These notes report only estimates from a machine-learned model of what the named methods would give, not calculations or measurements. Some random noise has been added.

In this work, the relaxed adhesion energy (work per area to split the interface, minimized over which surface keeps the impurity) for an overlayer of gold (111) on MoN-terminated molybdenum mononitride (112̄0) with 4.5 atoms of chlorine per square nanometre at the buried interface (remark: not checked against measurements) at the ML-r2SCAN meta-GGA level is about 0.0 J/m².
Checked the ML-r2SCAN meta-GGA work of separation (relaxed, with the impurity staying on whichever surface gives the lower energy) for platinum (001) bonded to strontium molybdate (112) with fluorine impurities at 3.7e14 cm⁻² in between (remark: not checked against measurements) and got 0.60 J/m².
Note that the ML-r2SCAN+rVV10 interfacial work of separation for the interface between CuAu (101) and ditantalum silicide (112) containing an amount of fluorine equivalent to 0.75 ML (remark: this method has passed no lab check, and failed one on pairs that react) is 0.48 J/m².
Within the ML-r2SCAN+rVV10 approximation, the relaxed work of adhesion for the lead (001)/yttrium fluoride (001) boundary decorated with titanium at 5.4 atoms per nm² (remark: this method failed a lab check: a work of adhesion's change between two substrates) takes the value 0.8 J/m².
Checked the ML-r2SCAN meta-GGA interfacial work of separation for an overlayer of indium (101) on Ti-terminated pentatitanium trisilicide (0001) with 6.3 atoms/nm² of carbon at the buried interface (remark: not checked against measurements) and got 1.2 J/m².
For a system consisting of ruthenium aluminide (110) deposited over 2.5 atoms/nm² of nitrogen on WC-terminated ditungsten carbide (110) (remark: not checked against measurements), the ML-r2SCAN meta-GGA relaxed adhesion energy (work per area to split the interface, minimized over which surface keeps the impurity) is 3.40 J/m².
Property: work of separation; system: gold (111) deposited over chlorine at a dose of 1.0e15 cm^-2 on strontium molybdate (001) (remark: not checked against measurements); ML-r2SCAN meta-GGA value: 0.02 J/m².
The table lists the ML-r2SCAN meta-GGA relaxed work of separation for nickel monoaluminide (110) on dititanium nitride (110) with fluorine impurities at 4.8e14 cm⁻² trapped beneath the film (remark: not checked against measurements) as 0.60 J/m².
For the impurity-modified work of separation for the lanthanum (001)-on-B-terminated titanium diboride (0001) interface carrying sulfur at 7.4 atoms per nm² (remark: this method has passed no lab check, and failed one on pairs that react), the ML-r2SCAN+rVV10 value is about 3.0 J/m².
As for an overlayer of rhenium (0001) on lanthanum oxyorthosilicate (1̄01) with hydrogen at 1/3 monolayer coverage at the buried interface (remark: not checked against measurements), the relaxed work of separation (cost per unit area of detaching the film, with the impurity on the more favourable face) with ML-r2SCAN meta-GGA comes out at about 0.65 J/m².
For an interface holding 1.0e15 atoms/cm² of boron between indium (101) and magnesium fluoride (110) (remark: not checked against measurements), the relaxed work of separation at the ML-r2SCAN meta-GGA level of theory is about 0.2 J/m².
For the relaxed separation work of Ta-terminated Ta₂AlC (0001) coated with silver (001), with a sheet density of 4.1e14 manganese atoms per cm² at the boundary (remark: this method has passed no lab check, and failed one on pairs that react), ML-r2SCAN+rVV10 yields 3.0 J/m².
ML-r2SCAN+rVV10 | the interface between palladium (111) and iridium oxide (110) containing chlorine at an areal density of 11.3 nm^-2 (remark: this method has passed no lab check, and failed one on pairs that react) | separation energy per unit area (after relaxation, impurity kept on the side that minimizes the energy) | 1.7 J/m²
We report the ML-r2SCAN meta-GGA relaxed work of separation (cost per unit area of detaching the film, with the impurity on the more favourable face) for the palladium (111)/zinc oxide (112̄0) stack with carbon at 0.85 monolayer coverage between the layers (remark: not checked against measurements) as 0.3 J/m².
The entry for Zr-terminated zirconium tin carbide (0001) coated with vanadium (110), with chlorine impurities at 9.2e14 cm⁻² at the boundary (remark: not checked against measurements) records the ML-r2SCAN meta-GGA interfacial work of separation as about 0.33 J/m².
With the ML-r2SCAN+rVV10 functional, the relaxed interfacial work of separation for titanium nitride (001) bonded to nickel germanide (111) with 6.1 boron atoms per square nanometre in between (remark: this method has passed no lab check, and failed one on pairs that react) works out to 1.8 J/m².
